Estimated by a model fitted to DFT

We ran ML-predicted DFT-r2SCAN on migration of the iodine interstitial in cubic SiC (space group F-43m, cubic) (3C, 1- charge state) and found that its migration barrier is 1.46 eV.
We ran ML-predicted DFT-r2SCAN on vacancy-assisted diffusion of substitutional tantalum on titanium sites in tetragonal TiO2 (space group P4_2/mnm, tetragonal) (rutile, 3- charge state) and found that its migration barrier is 2.42 eV.